# Neural-network predictions for known or invented materials

Calculations on Ge₁₈Sb₄₈S₃₄ glass (at.%) with ML-r2SCAN with HSE06's shift (remark: a learned potential made the glass; this method failed a lab check) yield an estimated Tauc gap energy E_T of 0.4 eV.
With ML-r²SCAN, we obtain for triclinic Er₂Au₅F₂₁ (P1̄) an effective mass of electrons of 6 mₑ.
With ML-r²SCAN, we obtain for trigonal MgAl₃Si₅ (P3) an estimated energy gap of 0.0 eV.
With ML-r2SCAN+rVV10 with HSE06 band edges, we obtain for the NiSi₂(110)/ZnGa₂S₄(100) contact (remark: this method failed a lab check) a φ_Bn of 1.5 eV.
Calculations on PtGe₂(010) on a Mo(110) substrate with ML-r2SCAN+rVV10 (remark: this method failed a lab check) yield a W_sep of 3.4 J/m².
Calculations on ZrO₂–HfO₂–Al₂O₃ glass (67.4 mol% ZrO₂, 25.7 mol% HfO₂, 7 mol% Al₂O₃) with ML-r2SCAN+rVV10 (remark: a learned potential made the glass) yield a formation energy of -3.6 eV/atom.
Calculations on triclinic Ca₄ZrN₄ (P1̄) with ML-r²SCAN yield a bulk modulus of 92 GPa.
With ML-r²SCAN, we obtain for Al₂O₃–ZnO–SiO₂ glass (37.9 mol% Al₂O₃, 46.9 mol% ZnO, 15.2 mol% SiO₂) (remark: a learned potential made the glass) a dielectric constant κ (static) of 9.
With ML-r2SCAN+rVV10, we obtain for Ag(001) in contact with CuAlO₂(011̄2) (remark: this method failed a lab check) a W_sep of 0.9 J/m².
With ML-r2SCAN+rVV10, we obtain for amorphous N64Zr17Hf13Ti6 oxide (remark: a learned potential made the glass) a formation energy of -2.1 eV/atom.
Calculations on triclinic B₂VSi₂ (P1̄) with ML-r²SCAN yield a shear modulus of 145 GPa.
Calculations on monoclinic Li₃CuAl₄Ge₈O₂₄ (P2) with ML-r²SCAN yield a shear modulus of 67 GPa.
With ML-r²SCAN, we obtain for a dilute Bi solute in Mo (Im-3m) an E_sol relative to the pure solute element of 2.3 eV.
With ML-r2SCAN+rVV10, we obtain for rhombohedral K₂MnBr₆ (R3̄) a bulk modulus of 17 GPa.
With ML-r²SCAN, we obtain for Sc4In2SiRh8Pb (R3m) a bulk modulus of 169 GPa.
Calculations on Ge vacancy in ZnGeP2 (I-42d) with ML-r2SCAN with HSE06 band edges (remark: further charges may be stable) yield an acceptor level (0/-1) above E_v of 1.5 eV.
Calculations on orthorhombic ordered Cd₀.₅Zn₀.₅In₂ (Cmcm) with ML-r²SCAN yield an E_form of 0.1 eV/atom.
With ML-r²SCAN, we obtain for triclinic Tl₈Cd₇Mo₁₂O₄₈ (P1) a shear modulus of 14 GPa.
With ML-r2SCAN+rVV10, we obtain for hexagonal C₂H₆BaN₈O₄ (P6₃) an effective mass of electrons of 12 mₑ.
With ML-r²SCAN, we obtain for a neutral vacancy on the Ge sublattice (V_Ge) in hexagonal Ti₅Ge₃ (P6₃/mcm) (Ge-rich) an E_f of 4.0 eV.
With ML-HSE, we obtain for TiO(SeO3) (C2/m) an estimated energy gap of 3.8 eV.
With ML-r²SCAN, we obtain for rhombohedral YAl₄Ge₂ (R3̄m) an estimated energy gap of 0.0 eV.
With ML-r2SCAN+rVV10, we obtain for monoclinic Cs₃Y₂ScSe₆ (C2/m) a m_h* of 0.7 mₑ.
With ML-r2SCAN+rVV10 with HSE06 band edges, we obtain for P3121 GeO2(10-10) on C2/c BiO2(100) a valence-band edge of GeO₂ above that of BiO₂ of -1.7 eV.